A fitted model's guesses for possibly hypothetical materials (not simulated directly).

Task: estimate the ML-r2SCAN+rVV10 and r2SCAN result for Sr2HfMgSeF8 [Cm].
Answer: polaron binding energy E<sub>pol</sub> (electron) 254 meV

Task: estimate the ML-r2SCAN and r2SCAN+rVV10 result for Sr<sub>2</sub>CaGeTe<sub>4</sub> [P2/m, #10].
Answer: α<sub>el</sub> 43.8 Å³ per formula unit